At the ML model of a dielectric-dependent hybrid with spin–orbit coupling level, a PbTiO3/LaAl0.5Sc0.5O3 heterostructure on a (001) La0.5Y0.5ScO3 substrate (remark: this method failed a lab check) shows an electron barrier from the first layer into the second of 2.8 eV. According to ML-r2SCAN meta-GGA, Sc4Al3FeGe4O20 in P21/c has a formation energy of -2.8 eV per atom. According to ML-r2SCAN meta-GGA, Cu2CrO2 in P-3m1 has a bulk modulus of 159 GPa. At the ML-r2SCAN meta-GGA level, amorphous Sb16As36Se26Te22 (remark: a learned potential made the glass) shows a static dielectric constant of 23.